Machine-learning estimates, not calculations

| formula | theory | work of separation [J m-2] |
|---|---|---|
| TiSi2 (021) (Cmcm) with a cubic TmAu (100) overlayer | ML-r2SCAN+rVV10 | 3.1 |